- Co4Au4Zn3 (Immm, no. 71): ML-r²SCAN formation energy from the elements -0.01 eV/atom
- (11-21) TbPdSn surface (P-62m, no. 189): ML-RPBE CH3 adsorption energy using the revised PBE functional of Hammer, Hansen and Nørskov 0.62 eV